Be3Ti on amorphous ZrO2 by ML-r2SCAN meta-GGA (remark: a learned potential made the glass) => work per unit area to separate the interface without relaxation 3.70 J m⁻²
LaSn/a-Al2O3 by ML-r2SCAN meta-GGA (remark: a learned potential made the glass) => work per unit area to separate the interface without relaxation 2.12 J m⁻²
W3Ni/a-Al2O3 by ML-r2SCAN meta-GGA (remark: a learned potential made the glass) => work per unit area to separate the interface without relaxation 2.23 J m⁻²
Cd3Si on amorphous Al2O3 with 7 O/nm² between them by ML-r2SCAN meta-GGA (remark: a learned potential made the glass) => work per unit area to separate the interface without relaxation 2.80 J m⁻²
Al3Re/a-Al2O3 by ML-r2SCAN meta-GGA (remark: a learned potential made the glass) => work per unit area to separate the interface without relaxation 1.72 J m⁻²
Mo3Re/a-ZrO2 by ML-r2SCAN meta-GGA (remark: a learned potential made the glass) => work per unit area to separate the interface without relaxation 2.99 J m⁻²
V3Ba on amorphous HfSiO4 by ML-r2SCAN meta-GGA (remark: a learned potential made the glass) => work per unit area to separate the interface without relaxation 2.05 J m⁻²
crystalline HfYC2/a-Al2O3, with 4.5 O/nm² at the interface by ML-r2SCAN meta-GGA (remark: a learned potential made the glass) => work per unit area to separate the interface without relaxation 2.90 J m⁻²
crystalline TaIrC2/a-Al2O3 by ML-r2SCAN meta-GGA (remark: a learned potential made the glass) => work per unit area to separate the interface without relaxation 1.39 J m⁻²
La3Ag/a-Al2O3 by ML-r2SCAN meta-GGA (remark: a learned potential made the glass) => work per unit area to separate the interface without relaxation 3.09 J m⁻²
crystalline RuCN2/a-HfO2, with 2 O/nm² at the interface by ML-r2SCAN meta-GGA (remark: a learned potential made the glass) => work per unit area to separate the interface without relaxation 2.73 J m⁻²
crystalline NiTa on amorphous ZrO2 with 2 O/nm² between them by ML-r2SCAN meta-GGA (remark: a learned potential made the glass) => work per unit area to separate the interface without relaxation 3.69 J m⁻²
NbTi/a-ZrO2 by ML-r2SCAN meta-GGA (remark: a learned potential made the glass) => work per unit area to separate the interface without relaxation 4.15 J m⁻²
LaRh on amorphous HfO2 by ML-r2SCAN meta-GGA (remark: a learned potential made the glass) => work per unit area to separate the interface without relaxation 2.75 J m⁻²
ZrTa on amorphous Al2O3 by ML-r2SCAN meta-GGA (remark: a learned potential made the glass) => work per unit area to separate the interface without relaxation 3.49 J m⁻²
Ag3V on amorphous ZrO2 by ML-r2SCAN meta-GGA (remark: a learned potential made the glass) => work per unit area to separate the interface without relaxation 0.94 J m⁻²